melt-quenched amorphous As–Sb–Se (36 at.% As, 19 at.% Sb and 45 at.% Se) by ML-r²SCAN+rVV10 (remark: a learned potential made the glass) -> density 4.88 g/cm³
amorphous Si53Sb47 oxide by ML-r²SCAN+rVV10 (remark: a learned potential made the glass) -> density 3.84 g/cm³
a-Fe–Ta–Co–Si (77 at.% Fe, 6 at.% Ta, 4 at.% Co and 13 at.% Si) by ML-r²SCAN (remark: a learned potential made the glass) -> density 8.14 g/cm³
melt-quenched amorphous Pb₀.₆₃Si₀.₂₆Zr₀.₁₁Ox by ML-r²SCAN+rVV10 (remark: a learned potential made the glass) -> density 6.74 g/cm³
amorphous W80B12Co8 by ML-r²SCAN (remark: a learned potential made the glass) -> density 16.65 g/cm³
amorphous Mg74Ba12Si9Sr5 oxide by ML-r²SCAN+rVV10 (remark: a learned potential made the glass) -> density 3.53 g/cm³
melt-quenched amorphous Al₀.₆₃Si₀.₂₁Hf₀.₁₆Ox by ML-r²SCAN+rVV10 (remark: a learned potential made the glass) -> density 4.19 g/cm³
melt-quenched amorphous silicon yttrium oxynitride (Si₀.₇₁Y₀.₂₉O₁.₄₉₁N₀.₂₄₃) by ML-r²SCAN+rVV10 (remark: a learned potential made the glass) -> density 3.35 g/cm³